ML-DFT (r2SCAN) predicts that Mg2Ta20Ti5Zn3 (Pmmm) has an interband imaginary permittivity ε″ at 1.5 eV of 29.5.

ML-DFT (r2SCAN) predicts that SrLa12Mg13ZnCo3 (Pmm2, orthorhombic) has an interband imaginary permittivity ε″ at 1.5 eV of 24.9.

ML-DFT (r2SCAN) predicts that ScPd2Ge2Si (I4/mmm) has an interband imaginary permittivity ε″ at 1.5 eV of 23.6.

ML-DFT (r2SCAN) gives FeNi2PdN (P4/mmm, tetragonal) an interband imaginary permittivity ε″ at 1.5 eV of 24.4.

ML-DFT (r2SCAN) gives Pd8BiSb2 (C2/m, monoclinic) an interband imaginary permittivity ε″ at 1.5 eV of 22.7.

ML-DFT (r2SCAN) predicts that Y2CoNb4As2 (I4/mmm, tetragonal) has an interband imaginary permittivity ε″ at 1.5 eV of 25.6.

ML-DFT (r2SCAN) predicts that Y3Pt7P2 (Cmmm, orthorhombic) has an interband imaginary permittivity ε″ at 1.5 eV of 25.1.

ML-r2SCAN+rVV10 gives CaSi3 (P-1, triclinic) an interband imaginary permittivity ε″ at 1.5 eV of 15.9.

ML-DFT (r2SCAN) predicts that La4Y6Mg5Au15 (P4/mmm, tetragonal) has an interband imaginary permittivity ε″ at 1.5 eV of 14.3.

ML-DFT (r2SCAN) predicts that BaNi2Pt6HgSi8 (P1, triclinic) has an interband imaginary permittivity ε″ at 1.5 eV of 19.0.

ML-DFT (r2SCAN) predicts that YIn2Al (P4/mmm) has an interband imaginary permittivity ε″ at 1.5 eV of 37.5.

ML-DFT (r2SCAN) gives CaPd4Zn6 (P-6m2, hexagonal) an interband imaginary permittivity ε″ at 1.5 eV of 21.5.

ML-DFT (r2SCAN) predicts that TaORh2 (P4/mmm, tetragonal) has an interband imaginary permittivity ε″ at 1.5 eV of 19.9.

ML-DFT (r2SCAN) gives AgFe3 (P-6m2, hexagonal) an interband imaginary permittivity ε″ at 1.5 eV of 23.3.

ML-DFT (r2SCAN) gives PdSrAuIn (Pmmm, orthorhombic) an interband imaginary permittivity ε″ at 1.5 eV of 12.8.

ML-DFT (r2SCAN) predicts that Sr14Zn7In10Ir6 (C2/m, monoclinic) has an interband imaginary permittivity ε″ at 1.5 eV of 19.2.

ML-r2SCAN+rVV10 predicts that Sr2Ca2La9Se13 (P-1, triclinic) has an interband imaginary permittivity ε″ at 1.5 eV of 2.13.

ML-DFT (r2SCAN) predicts that YTi2MgC (P4/mmm) has an interband imaginary permittivity ε″ at 1.5 eV of 19.3.

ML-DFT (r2SCAN) gives Ca4GeZn2 (I4/mmm, tetragonal) an interband imaginary permittivity ε″ at 1.5 eV of 20.1.

ML-DFT (r2SCAN) predicts that Zn2AgSc5 (I4/mmm, tetragonal) has an interband imaginary permittivity ε″ at 1.5 eV of 20.8.

ML-DFT (r2SCAN) gives Sr11Ga15Pd17Au2 (Imma, orthorhombic) an interband imaginary permittivity ε″ at 1.5 eV of 18.7.

ML-DFT (r2SCAN) predicts that Ti3Ir4Ge (P4/mmm, tetragonal) has an interband imaginary permittivity ε″ at 1.5 eV of 19.2.

ML-r2SCAN+rVV10 predicts that YSbTe (Pnma) has an interband imaginary permittivity ε″ at 1.5 eV of 17.2.

ML-DFT (r2SCAN) predicts that NiIn2Sn2 (P-3m1, trigonal) has an interband imaginary permittivity ε″ at 1.5 eV of 40.6.

ML-DFT (r2SCAN) gives ordered CaHf1.5Zr0.5Sn3 (C2/m, monoclinic) an interband imaginary permittivity ε″ at 1.5 eV of 21.4.

ML-DFT (r2SCAN) predicts that La2SeZn (Amm2, orthorhombic) has an interband imaginary permittivity ε″ at 1.5 eV of 16.4.

ML-DFT (r2SCAN) gives HfZn7Ti5 (Imm2) an interband imaginary permittivity ε″ at 1.5 eV of 27.4.

ML-DFT (r2SCAN) predicts that YAg6Zn6 (Immm) has an interband imaginary permittivity ε″ at 1.5 eV of 23.1.

ML-DFT (r2SCAN) predicts that AgAsTeRh4 (Imma) has an interband imaginary permittivity ε″ at 1.5 eV of 25.7.

ML-DFT (r2SCAN) predicts that La5Mg (P-62m, hexagonal) has an interband imaginary permittivity ε″ at 1.5 eV of 35.8.

ML-DFT (r2SCAN) predicts that MgTa4SnSb3W (Cmmm, orthorhombic) has an interband imaginary permittivity ε″ at 1.5 eV of 23.8.

ML-DFT (r2SCAN) predicts that YPd2PtGa4 (R-3m, rhombohedral) has an interband imaginary permittivity ε″ at 1.5 eV of 17.6.